Calculated results with some random noise added

Crystal & Symmetry & System & Functional & Remark & Result \\
\hline
rutile SnO$_2$ & No. 136 & pair made of Ga at the Sn position and Ta at the Sn position & approximate DFT-HSE06 & - & binding energy (positive if they attract) (between neutral defects) 2.29 eV \\
zinc-blende SiC & - & pair made of B at the C position and P at the Si position & approximate DFT-HSE06 & - & binding energy (positive if they attract) (Fermi level at the conduction band's bottom) 1.07 eV \\
α-quartz SiO2 & P3221 & vacancy of Si next to interstitial Li & approximate DFT-HSE06 & the host may rearrange around v_Si–Li_i(+1) & binding energy (positive if they attract) (v_Si(0) + Li_i(+1) → v_Si–Li_i(+1)) -0.14 eV \\
bixbyite In2O3 & Ia-3 & vacancy of In next to interstitial H & approximate DFT-HSE06 & - & binding energy (positive if they attract) (between neutral defects) 2.39 eV \\
wurtzite AlN & - & pair made of Sc at the Al position and Y at the Al position & approximate DFT-HSE06 & - & binding energy (positive if they attract) (Sc_Al(0) + Y_Al(0) + e⁻ → Sc_Al–Y_Al(-1)) 0.04 eV \\
ZB GaAs & - & pair made of Cu at the Ga position and Si at the Ga position & approximate DFT-HSE06 & - & binding energy (positive if they attract) (Fermi level at mid-gap) 0.36 eV \\
beta-Ga2O3 & C2/m & Li on Ga's site next to Zn on Ga's site & approximate DFT-HSE06 & - & binding energy (positive if they attract) (between neutral defects) 1.32 eV \\
HfSiO$_4$ & No. 141 & pair made of La at the Hf position and N at the O position & approximate DFT-HSE06 & La_Hf–N_O(+1) has rearranged away from the named sites; the host may rearrange around La_Hf–N_O(+1) & binding energy (positive if they attract) (La_Hf(-1) + N_O(+2) → La_Hf–N_O(+1)) 0.87 eV \\
diamond cubic Si & - & pair made of Ge at a substitutional site and a Si interstitial & approximate DFT-HSE06 & - & binding energy (positive if they attract) (Ge_Si(0) + Si_i(-1) → Ge_Si–Si_i(-1)) 0.44 eV \\
m-HfO$_2$ & - & pair made of Ta at the Hf position and a N interstitial defect & approximate DFT-HSE06 & Ta_Hf–N_i(-2) can rearrange into a lower defect; Ta_Hf–N_i can rearrange into a lower defect; N_i(-3) can rearrange into a lower defect; the host may rearrange around N_i(-3); N_i can rearrange into a lower defect & binding energy (positive if they attract) (Ta_Hf(+1) + N_i(-3) → Ta_Hf–N_i(-2)) 1.17 eV \\
hexagonal GeO$_2$ & - & pair made of F at the O position and N at the O position & approximate DFT-HSE06 & the host may rearrange around F_O–N_O(+3); F_O–N_O(+3) may not be converged; the host may rearrange around N_O(+2) & binding energy (positive if they attract) (F_O(+1) + N_O(+2) → F_O–N_O(+3)) -0.46 eV \\
zircon-type ZrSiO$_4$ & - & pair made of Al at the Si position and Al at the Si position & approximate DFT-HSE06 & - & binding energy (positive if they attract) (Fermi level at mid-gap) -0.34 eV \\